Formula  Space group  System  Functional  Remark  Result
MnNZr₃  Cmcm  -  ML-r2SCAN  -  enthalpy of formation -0.8 eV per atom
Br₆HfNaRb  P1̄  -  ML-r²SCAN+rVV10  -  predicted band gap 3.8 eV
Te₀.₇₅Se₀.₂₃Ge₀.₀₂ glass  -  -  ML-r²SCAN+rVV10  a learned potential made the glass  Young's modulus E 18 GPa
AgGaTe₂ (silver gallium telluride)  I4̄2d  (110) slab  ML-r2SCAN  -  r2SCAN-calculated hydrogen adsorption energy ΔE_H 0.7 eV
InₓAl₁₋ₓSb (x = 0.8125)/InₓAl₁₋ₓSb (x = 0.1875), strained to InSb (001)  -  -  ML-HSE06 with spin–orbit coupling  this method failed a lab check  conduction band step from In₀.₈₁₂₅Al₀.₁₈₇₅Sb to In₀.₁₈₇₅Al₀.₈₁₂₅Sb 0.5 eV
BaFeSi2O6  C2/c  (201) surface, from the bulk band edges  ML-r²SCAN+U  -  ionization energy 4.2 eV
BaGeO₉Si₃  P6̄c2  Al_Si defect  ML-HSE06  further charges may be stable  (0/-1) defect level above the top of the valence band 1.0 eV
CoTi₂  I4₁/amd  -  ML-r²SCAN, quasi-harmonic to first order  -  αV/3 at 300 K (r2SCAN) 8 ×10⁻⁶ K⁻¹
ZrIr₂ in contact with 6H-SiC(0001̄)  -  -  ML-r²SCAN with HSE06 band edges  this method failed a lab check  n-type Schottky barrier 1.0 eV
film of zircon-type CaCrO₄(100) on InSe(0001) (P6̄m2)  -  -  ML-r²SCAN+rVV10 with HSE06 band edges  -  valence band step from InSe to CaCrO₄ -2.9 eV
Na4TiO4  P-1  -  ML-r2SCAN  -  predicted band gap 3.9 eV
CrCuPd₄  P4/mmm  (102) slab  ML-r2SCAN  -  E_vac − EF 4.8 eV
La₂MnSe₅Sr  I4/mcm  (102) slab, from the bulk band edges  ML-r2SCAN  -  ionization energy 5.0 eV
film of Pt₃Ru on a-HfSiO₄  -  -  ML-r2SCAN  a learned potential made the glass  work of separation W_sep without relaxation 0.8 J m-2
hexagonal Cd(101̄1)/PbFCl-type LaSF(001) interface  -  -  ML-r²SCAN+rVV10 with HSE06 band edges  this method failed a lab check  n-type Schottky barrier -0.2 eV
AgCaTe₂  Cm  -  ML-r²SCAN+rVV10  -  predicted band gap 0.0 eV
CsS3Pt8  R3m  -  ML-r2SCAN  -  G 38 GPa
amorphous Si43Al36Sr21 oxide  -  -  ML-r2SCAN  a learned potential made the glass  energy of formation per atom -3.1 eV per atom
At₂CsO₆Rb  Pm  (011) slab  ML-r2SCAN  -  ionization energy 5.2 eV
Ag₃Sb₄Sc₂Y  I4̄3d  -  ML-r2SCAN  -  hole eff. mass 0.6 mₑ
Hf2V2Si3Ge2Ru3  P1  -  ML-r2SCAN  -  predicted band gap 0.0 eV
Al0.5Ga0.5As0.3125Sb0.6875/GaAs on InP(001)  -  -  ML-HSE06 with spin–orbit coupling  this method failed a lab check  conduction band step from Al₀.₅Ga₀.₅As₀.₃₁₂₅Sb₀.₆₈₇₅ to GaAs -0.8 eV
BiVO₄ (bismuth orthovanadate)  I4₁/a  F_O defect, at the allowed chemical potentials that minimize its formation energy  ML-r²SCAN with HSE06 band edges  further charges may be stable  defect formation energy E^f for a mid-gap Fermi level -0.2 eV
silicon magnesium oxynitride glass (Mg/(Si+Mg) = 0.04, N/(N+O) = 0.05)  -  -  ML-r²SCAN+rVV10  a learned potential made the glass  Young's modulus E 78 GPa
ScSi in contact with c-BN(110)  -  -  ML-r2SCAN  -  interface energy E_int 2.5 J m-2
BaGe₆La₃Si₂  Pmm2  -  ML-r2SCAN  -  predicted band gap 0.0 eV
K2OC3  P21/c  (011) surface  ML-r2SCAN  -  ionization energy 3.2 eV
Fe₀.₅₅S₀.₄₅ glass  -  -  ML-r²SCAN+rVV10  a learned potential made the glass  ΔE_form -0.3 eV per atom
interface between a-La₀.₈Y₀.₂O₁.₅ and 4H-SiC  -  -  ML-r²SCAN with hybrid band edges  a learned potential made the glass; this method failed a lab check  conduction band discontinuity (La₀.₈Y₀.₂O₁.₅ minus 4H-SiC) 0.0 eV
As₂O₈Pd₃  P1̄  (010) slab  ML-r2SCAN  -  ionization energy 6.3 eV
CaTiSiO5  C2/c  F on Ti's site  ML-r²SCAN with HSE06 band edges  further charges may be stable  (+1/0) defect level above the top of the valence band 1.8 eV
Sr3MgRe2N6  P-3m1  -  ML-r2SCAN  -  average electron effective mass 1.3 mₑ